Within ML-r2SCAN with HSE06 band edges, Mo2B in contact with ZnS (001) (remark: this method failed a lab check) is found to have a hole barrier of 2.19 eV.
Y in contact with diamond (001) was studied in ML-r2SCAN with HSE06 band edges (remark: this method failed a lab check), where its hole barrier equals 1.15 eV.
Within ML-r2SCAN with HSE06 band edges, YAs in contact with SiGe (110) (remark: this method failed a lab check) is found to have a hole barrier of 0.39 eV.
AuZn on F-terminated diamond(110) was studied in ML-r2SCAN with HSE06 band edges (remark: this method failed a lab check), where its hole barrier equals 4.40 eV.
Within ML-r2SCAN with HSE06 band edges, TaRh3 on AlN(000-1) (remark: this method failed a lab check) is found to have a hole barrier of 3.17 eV.
Within ML-r2SCAN with HSE06 band edges, MgGa2 on α-Ga2O3(0001) (remark: this method failed a lab check) is found to have a hole barrier of 4.42 eV.
Within ML-r2SCAN with HSE06 band edges, BeCu on diamond(001) (remark: this method failed a lab check) is found to have a hole barrier of 0.81 eV.
ReB2 in contact with AlN (000-1) was studied in ML-r2SCAN with HSE06 band edges (remark: this method failed a lab check), where its hole barrier equals 3.65 eV.